Estimates, from a fitted model

For each compound: ML-estimated energy gap [eV]; ML-estimated enthalpy of formation [eV per atom]; ML-estimated melting temperature [K]; ML-estimated shear modulus [gigapascals]; ML-estimated modulus of elasticity [GPa]
Mg3Sb0.4975Bi1.4925Te0.0095Se0.0005, 0.18, -0.38, 1102, 14.0, 36.6
SbO2NCl6 (Immm, orthorhombic), 2.6, -0.57, 306, 5.4, 13.9
VAg1.9Na0.1I3O11, 2.4, -0.71, 722, 17.1, 44.5
Ba1.564Ca0.2H2.529I, 3.1, -1.09, 1080, 17.1, 41.7
Na0.5Li0.5ClO7H6, 7.5, -0.89, 416, 10.5, 26.2
Tl2ReBr6 (thallium rhenium bromide) (P21/c, monoclinic), 1.8, -0.72, 732, 7.9, 20.6
ordered K0.5Cs0.5PSe4, 2.3, -0.56, 726, 7.1, 18.0
Cs2VAgO4 (cesium vanadium silver oxide) (Fddd, orthorhombic), 2.9, -1.95, 1087, 10.9, 28.6
Mg0.45Ni0.55Ti2O5 (Cmcm), 2.5, -2.98, 1868, 77, 214
Cs5SiP4Se12 (P42/m), 2.3, -0.82, 817, 6.3, 16.2
K3InSe3 (potassium indium selenide), 2.6, -1.23, 1018, 8.3, 21.9
MnWRh2O6 (R-3, rhombohedral), 1.3, -1.60, 1513, 58, 151
SnMg2S2Se2, 2.1, -1.10, 1259, 22.9, 59
K3ZnAl5O10, 5.7, -2.97, 1677, 38.3, 98
LiGa0.8In0.2Te2 (lithium gallium indium telluride), 1.9, -0.70, 941, 12.4, 32.4
ZnGe2I6, 2.7, -0.42, 545, 8.1, 20.7
Cu4GdB3O10 (Cm, monoclinic), 2.5, -2.03, 1437, 43.5, 115
CeSnPbSe4 (cerium tin lead selenide), 0.73, -1.07, 1287, 23.0, 59
ordered PdSe1.5S0.5, 0.62, -0.27, 946, 21.4, 53
Na0.01Li1.99O (sodium lithium oxide) (Fm-3m, cubic), 7.3, -2.07, 1636, 68, 155
NbCu3PRh6S13, 0.8, -0.58, 1331, 34.8, 91
Rb0.95Ag0.05Cl (Fm-3m), 6.8, -2.15, 868, 7.4, 19.3
Ba0.93Ni0.07O (barium nickel oxide), 3.1, -2.72, 1865, 33.9, 89
Ca0.03Eu0.97Zn2P2 (P-3m1), 1.3, -0.89, 1582, 44.1, 107